Machine-learning estimates, not calculations

| Compound | Case | Method | Remark | Result |
|---|---|---|---|---|
| polar orthorhombic HfO2 | nearest-neighbour configuration of Ta substituting for Hf and one K atom in an interstitial position | ML-predicted HSE06 | - | E_B (neutral) 1.17 eV |
| alpha-Al2O3 | C on Al's site next to P on O's site | ML-HSE06 | shallow levels aren't counted | +4/+2 level, VBM-referenced 2.05 eV |
| 4H-SiC | Mo_Si + V_Si complex in charge state -1 | ML-HSE06 | - | migration energy 4.18 eV |